Surrogate-model predictions

Task: estimate the estimated r2SCAN+rVV10 result for P6/mmm BaAg5(0001) on Im-3m Mo(111).
Answer: work of separation 2.6 J/m2